# Estimates from a network trained on simulations for possibly hypothetical materials (not simulated directly)

amorphous aluminum boron oxynitride (B/(Al+B) = 0.17, N/(N+O) = 0.1) by ML-r2SCAN+rVV10 (remark: a learned potential made the glass) → formation energy per atom -2.90 eV atom⁻¹
InAl4P5 (Imm2), (010) surface, from the bulk band edges by ML-r2SCAN+rVV10 → VBM depth below vacuum 5.82 eV
CaCd electrode on Al$_{2}$O$_{3}$, with 7 O/nm² at the interface by ML-DFT-r2SCAN (remark: a learned potential made the glass) → unrelaxed work of adhesion 2.71 J m-2
Zr$_{8}$Si$_{2}$Sn$_{2}$C$_{3}$ (P4/nmm) by ML-DFT-r2SCAN → Drude plasma energy ħΩ_p 2.72 eV
amorphous (Ta$_{2}$O$_{5}$)$_{0.526}$(Y$_{2}$O$_{3}$)$_{0.198}$(SiO$_{2}$)$_{0.276}$ by an ML model of a learned potential → ρ 6.00 g/cm^3
amorphous Ge$_{6}$Sb$_{50}$S$_{44}$ by ML-r2SCAN+rVV10 (remark: a learned potential made the glass) → formation energy per atom -0.10 eV atom⁻¹
Sr solute in hcp Co at 400 K by ML-DFT-r2SCAN → grain-boundary segregation free energy ΔG$_{seg}$ -1.87 eV
1L TiS$_{3}$/Ru(10$\bar{1}$0) interface by ML-r2SCAN+rVV10 with HSE06 band edges (remark: this method failed a lab check) → Φ$_{Bn}$ 0.05 eV
amorphous (SiO$_{2}$)$_{0.64}$(MgO)$_{0.36}$ by an ML model of a learned potential → ρ 2.45 g/cm^3
MgGe$_{3}$(1 5 1) (Cmcm) by ML-DFT-r2SCAN → work function 4.16 eV
K$_{3}$Na$_{2}$Pr$_{3}$Nb$_{2}$O$_{12}$ (Cm) by ML-DD-r2SCANH with spin-orbit coupling (remark: 4f levels left out) → predicted bandgap energy 6.12 eV
PtGe on a 3C-SiC(110) substrate by ML-r2SCAN with HSE06 band edges (remark: this method failed a lab check) → Φ$_{Bn}$ 0.67 eV
amorphous (HfO$_{2}$)$_{0.693}$(Ta$_{2}$O$_{5}$)$_{0.242}$(Al$_{2}$O$_{3}$)$_{0.065}$ by ML-r2SCAN with HSE06's shift (remark: a learned potential made the glass; this method failed a lab check) → predicted Tauc bandgap E$_{g}$ 4.91 eV
a-SiO$_{2}$/(Na,La)O$_{x}$/a-HfO$_{2}$ (Na:La = 75:25 in the interlayer) by ML-DFT-r2SCAN (remark: a learned potential made the glass; this method failed a lab check; the HfO2 is largely crystalline) → V$_{th}$ shift -1.415 V
Pb$_{2}$IrTaO$_{6}$ (Fm$\bar{3}$m) by ML-DFT-r2SCAN → static ε$_{r}$ 97
VP$_{2}$Se$_{6}$ (P1), P on the vanadium site by ML-r2SCAN+rVV10 with HSE06 band edges (remark: further charges may be stable) → E(0/-1) - E$_{VBM}$ 1.02 eV
YHfRu (Imma) by ML-DFT-r2SCAN → bulk modulus B 114 GPa
Al$_{4}$Ge$_{4}$SeS$_{6}$($\bar{1}$ 1 1) (P$\bar{1}$) by ML-r2SCAN+rVV10 → VBM depth below vacuum 5.25 eV
C12H8O2 (P21/c) by ML-DFT-HSE06 → predicted bandgap energy 3.19 eV
Na$_{4}$Sr$_{8}$ScCr$_{3}$F$_{32}$ (P2$_{1}$/c) by ML-DFT-HSE06 → predicted bandgap energy 5.72 eV
Ac$_{2}$Sc$_{2}$N$_{3}$ (P$\bar{4}$) by ML-DFT-r2SCAN → modulus of elasticity in shear 50 GPa
Tb$_{2}$CrSbO$_{7}$ (Imma) by ML-r2SCAN+U → modulus of elasticity in shear 110 GPa
amorphous Hf0.5Mg0.5O0.91N0.39 on 4H-SiC by ML-r2SCAN with hybrid band edges (remark: a learned potential made the glass; this method failed a lab check) → conduction band offset (CBO, Hf$_{0.5}$Mg$_{0.5}$O$_{0.91}$N$_{0.39}$ relative to 4H-SiC) 0.14 eV
junction between GaP and Al$_{0.3125}$Ga$_{0.6875}$As$_{0.9375}$Sb$_{0.0625}$, coherently strained to (001)-oriented GaP by ML-HSE06 + SOC (remark: this method failed a lab check) → CBO (Al$_{0.3125}$Ga$_{0.6875}$As$_{0.9375}$Sb$_{0.0625}$ − GaP) -0.17 eV
K2WO3(SeO3) (P213) by ML-DFT-HSE06 → predicted bandgap energy 5.35 eV
BaMg$_{3}$Al (P2$_{1}$/m) by ML-DFT-r2SCAN → resistivity ρ at 300 K 52 μΩ·cm
Cs$_{2}$Dy$_{2}$B$_{2}$TeO$_{10}$ (P2$_{1}$/c) by ML-DFT-r2SCAN → hole effective mass m$_{h}$* 13.7 mₑ
amorphous (CaO)$_{0.919}$(Y$_{2}$O$_{3}$)$_{0.081}$ by ML-DFT-r2SCAN (remark: a learned potential made the glass) → static k value 14.4
CsBr(110) grown on PbCl$_{2}$(101) by ML-r2SCAN+rVV10 (remark: this method failed a lab check) → work of interfacial separation 0.36 J m-2
amorphous In64Zn29Si7 oxide by ML-r2SCAN+rVV10 (remark: a learned potential made the glass) → ρ 6.28 g/cm^3
BaLaAlS$_{4}$ (Cmcm) by ML-r2SCAN+rVV10 → ΔH$_{f}$ -2.10 eV atom⁻¹
amorphous Ge9Sb8Ga12Se71 by an ML model of a learned potential → ρ 4.51 g/cm^3